Approximate values: calculated results with some random noise added.

If you need the free energy of segregation to grain boundaries for Os in Mo at 400 K, approximate DFT-r2SCAN gives -0.8 eV.
For the free energy of segregation to grain boundaries for Os in Au at 900 K, the approximate DFT-r2SCAN value is -0.1 eV.
Evaluating the free energy of segregation to grain boundaries for La dissolved in Co at 650 K with approximate DFT-r2SCAN gives -3.0 eV.
For Ca dissolved in W at 700 K, the approximate DFT-r2SCAN free energy of segregation to grain boundaries is about -1.83 eV.
For a system consisting of Ni dissolved in Ta at 700 K, the approximate DFT-r2SCAN free energy of segregation to grain boundaries is about -1.55 eV.
The approximate DFT-r2SCAN value of the free energy of segregation to grain boundaries for Si in Mo at 600 K is about -1.05 eV.
For a system consisting of Tc in Ni at 650 K, the approximate DFT-r2SCAN free energy of segregation to grain boundaries is about -0.29 eV.
Property: free energy of segregation to grain boundaries; system: Ga dissolved in Ru at 800 K; approximate DFT-r2SCAN value: -0.69 eV.
